# Properties predicted by machine learning for known or invented materials

[ML-r2SCAN+rVV10] monoclinic MoLa₃As₅ (space group P2₁/c, No. 14): bulk modulus = 77 GPa
[ML-r2SCAN+rVV10] bilayer BiAsO3 (remark: this method failed a lab check): work of separation = 0.372 J/m²
[ML-r2SCAN+U] triclinic Ti₂MnO₅(11-1) surface (space group P-1, No. 2): surface energy = 0.94 J/m²
[ML-r2SCAN meta-GGA] tetragonal Sc₁₂CaO₁₉ (space group P4₂/mnm, No. 136), neutral V_O, O-rich regime: defect formation energy = 6.75 eV
[ML-r2SCAN meta-GGA] K2MnAgPdPt4 (space group P3m1): predicted band gap = 0.00 eV
[ML-HSE06 hybrid DFT] monoclinic Nb₅LiO₁₂ (space group Pm, No. 6): predicted band gap = 0.43 eV
[ML-r2SCAN meta-GGA] SrCaAu2Sb2 (space group P-3m1): predicted band gap = 0.00 eV
[an ML model of a learned potential] Al₀.₇₅Mg₀.₂₅O₁.₃₇₅ glass: density = 2.88 g/cm³
[ML-r2SCAN+rVV10] hexagonal tantalum diboride (0001)/orthorhombic Cr₃C(010) junction (remark: this method failed a lab check): work of separation = 6.57 J/m²
[ML-r2SCAN+rVV10 with HSE06 band edges] tungsten(100) [Pm-3n] on an orthorhombic zirconia(100) substrate (remark: this method failed a lab check): electron barrier = 1.35 eV
[ML-r2SCAN meta-GGA] orthorhombic Y₂SiO₄Se (space group Pbcm, No. 57): electronic permittivity = 4.69
[ML-r2SCAN+rVV10 with HSE06 band edges] cubic vanadium(110) on a rhombohedral Ba₂BiSbO₆(0001) substrate (remark: this method failed a lab check): electron barrier = 0.43 eV
[ML-r2SCAN meta-GGA] Au₃Si/a-ZrO₂, with 7 O/nm² at the interface (remark: a learned potential made the glass; this method failed a lab check): effective work function = 5.07 eV
[an ML model of a learned potential] Mg₀.₈₃Y₀.₁₇O₁.₀₈₅ glass: density = 3.47 g/cm³
[ML-r2SCAN meta-GGA] triclinic InMg₁₁Br₈S₄(001) surface (space group P1, No. 1): surface energy = 0.18 J/m²
[ML-r2SCAN meta-GGA] trigonal Rh₃Mn₂P(10-11) surface (space group P-3m1, No. 164): surface energy = 1.85 J/m²
[ML-r2SCAN meta-GGA] monoclinic Sn₃GaPt (space group C2/m, No. 12): plasma frequency = 4.50 eV
[ML-r2SCAN+rVV10] Al₀.₇₇Hf₀.₂₃OxNy glass (N/(N+O) = 0.19) (remark: a learned potential made the glass): formation energy = -2.94 eV/atom
[ML-r2SCAN with HSE06 band edges] tetragonal Al₂MgGeN₄ (space group I-42m, No. 121), Ge_Al (remark: further charges may be stable): transition level above valence band (+1/0) = 4.41 eV
[ML-r2SCAN meta-GGA] monoclinic In₂Y₂Ge₃(20-1) surface (space group C2/m, No. 12): work function = 4.09 eV
[ML-r2SCAN meta-GGA] orthorhombic NiPd₃Sr₄ (space group Pmm2, No. 25): plasma frequency = 2.17 eV
[ML-r2SCAN meta-GGA] Ga₃Cu/a-ZrO₂ (remark: a learned potential made the glass; this method failed a lab check): effective work function = 3.93 eV
[ML-HSE06 + SOC] interface of Zn₀.₂₅Cd₀.₇₅Se₀.₃₁₂₅Te₀.₆₈₇₅ with Hg₀.₅Mg₀.₅Se₀.₄₃₇₅Te₀.₅₆₂₅ on CdTe(001) (remark: this method failed a lab check): hole barrier from the first layer into the second = 0.14 eV
[ML-r2SCAN meta-GGA] BiZr2Co3 (space group P4/mmm): plasma frequency = 3.05 eV